formula	symmetry	system	method	remark	result
tetragonal Ca<sub>2</sub>SnO<sub>4</sub>	I4mm, tetragonal	-	ML-r²SCAN+rVV10	-	electron band mass 0.42 mₑ
Pt (001)/β-NaFeO2-type LiGaO<sub>2</sub> (100)	-	-	ML-r²SCAN+rVV10 with HSE06 band edges	-	barrier height Φ<sub>Bn</sub> 2.23 eV
NaF (100)/BAs (110) interface	-	-	ML-r²SCAN+rVV10 with HSE06 band edges	-	hole barrier from NaF into BAs -2.98 eV
Bi<sub>0.5</sub>La<sub>0.5</sub>ScO<sub>3</sub>/LaLu<sub>0.25</sub>Sc<sub>0.75</sub>O<sub>3</sub> heterojunction, strained to K<sub>0.5</sub>Ag<sub>0.5</sub>TaO<sub>3</sub> (001)	-	-	an ML model of a dielectric-dependent hybrid with spin–orbit coupling	this method failed a lab check	electron barrier from La<sub>0.5</sub>Bi<sub>0.5</sub>ScO<sub>3</sub> into LaSc<sub>0.75</sub>Lu<sub>0.25</sub>O<sub>3</sub> 1.79 eV
Cs2NaLiPaF9	R-3m	-	ML-r²SCAN+rVV10	-	formation energy from the elements -3.63 eV per atom
ZrN (100) grown on CuS (0001)	-	-	ML-r²SCAN+rVV10	this method failed a lab check	work of interfacial separation 2.29 J m-2
orthorhombic SnIrSe	Pbca, orthorhombic	neutral V<sub>Ir</sub>, in the iridium-rich limit	ML-r²SCAN	-	E<sub>f</sub> 2.68 eV
orthorhombic Na<sub>2</sub>UO<sub>4</sub>	Pbca, orthorhombic	-	ML-r²SCAN	-	estimated band gap E<sub>g</sub> 2.33 eV
ZrOs<sub>2</sub> on CdTe (110)	-	-	ML-r²SCAN	-	interfacial energy 0.88 J m-2
double-layer NiSI<sub>2</sub>	-	-	ML-r²SCAN+rVV10	this method failed a lab check	interlayer separation energy 0.249 J m-2
monoclinic Ba<sub>2</sub>RaWO<sub>6</sub>	C2/m, monoclinic	V<sub>O</sub>, in the growth regime where the defect forms most readily	ML-r²SCAN with HSE06 band edges	further charges may be stable	defect formation energy with E<sub>F</sub> halfway between the VBM and CBM -1.66 eV
ReNi on amorphous SiO2	-	-	ML-r²SCAN	a learned potential made the glass	unrelaxed work of adhesion 0.81 J m-2
RhMg<sub>4</sub>Rb<sub>6</sub>Cl<sub>4</sub>F<sub>14</sub>	No. 160	-	ML-HSE	-	estimated band gap E<sub>g</sub> 1.99 eV
amorphous SiO<sub>2</sub>-SrO (molar ratio 61:39)	-	-	ML-r²SCAN	a learned potential made the glass	estimated gap with tail states 4.30 eV
monoclinic CuInGe<sub>2</sub>P<sub>4</sub>	Pc, monoclinic	V<sub>Cu</sub>, in the growth regime where the defect forms most readily	ML-r²SCAN with HSE06 band edges	further charges may be stable	defect formation energy with E<sub>F</sub> halfway between the VBM and CBM 0.47 eV
Ba6Pt2ON6	R-3	-	ML-r²SCAN	-	unscreened plasma frequency 1.05 eV
Fe3Sb2O7Br	R3m	-	ML-HSE	-	high-frequency dielectric constant ε<sub>∞</sub> 4.77
orthorhombic CdBeSi<sub>2</sub>N<sub>4</sub>	Pmn2<sub>1</sub>, orthorhombic	neutral V<sub>Be</sub>, in the beryllium-rich limit	ML-r²SCAN	-	E<sub>f</sub> 6.39 eV
orthorhombic Sc<sub>5</sub>Ru<sub>6</sub>Sb	Immm, orthorhombic	-	ML-r²SCAN	-	shear modulus μ 74 GPa
orthorhombic Tl<sub>2</sub>HfO<sub>3</sub>	Cmc2<sub>1</sub>, orthorhombic	(010) face	ML-r²SCAN	-	ionisation energy 5.20 eV
tetragonal RbIn(C<sub>2</sub>O<sub>4</sub>)<sub>2</sub>·4H<sub>2</sub>O	I4<sub>1</sub>/a, tetragonal	-	ML-HSE	-	estimated band gap E<sub>g</sub> 5.46 eV
amorphous SiO<sub>2</sub>/HfO<sub>2</sub> interface modified by an oxide layer of 50 at.% Yb and 50 at.% W on a cation basis	-	-	ML-r²SCAN	a learned potential made the glass; this method failed a lab check; the HfO2 is largely crystalline	ΔV<sub>th</sub> -0.117 V
ZrSTe	P4/nmm	-	ML-HSE	without LO-TO splitting	highest Γ-point phonon frequency 346 cm^-1
NaAgPuSe3	Cmcm	-	ML-r²SCAN+rVV10	-	electron band mass 7.6 mₑ
trigonal LiZnAlH<sub>6</sub>	P321, trigonal	(03-32) face	ML-r²SCAN	-	surface energy per unit area 0.40 J m-2
monoclinic Zn<sub>3</sub>Au<sub>8</sub>	C2/m, monoclinic	-	ML-r²SCAN	-	formation energy from the elements -0.14 eV per atom
rhombohedral Nb<sub>6</sub>Ni<sub>7</sub>	R-3m, rhombohedral	-	ML-r²SCAN	-	formation energy from the elements -0.21 eV per atom
monoclinic C<sub>4</sub>H<sub>6</sub>Mg<sub>2</sub>O<sub>6</sub>	P2<sub>1</sub>/c, monoclinic	(010) face, from the bulk band edges	ML-r²SCAN+U+rVV10	-	ionisation energy 6.62 eV
C4H12N2O8SU	C2/m	-	ML-HSE	-	estimated band gap E<sub>g</sub> 4.37 eV
monoclinic BeCN<sub>3</sub>H<sub>6</sub>Cl<sub>3</sub>	Cc, monoclinic	-	ML-r²SCAN+rVV10	-	electron band mass 1.54 mₑ
Ag2Mn2(SO4)3	P213	-	ML-r²SCAN+U	-	estimated band gap E<sub>g</sub> 3.51 eV
monoclinic KRbTa<sub>2</sub>Br<sub>12</sub>	C2/c, monoclinic	-	ML-r²SCAN+rVV10	without LO-TO splitting	highest Γ-point phonon frequency 246 cm^-1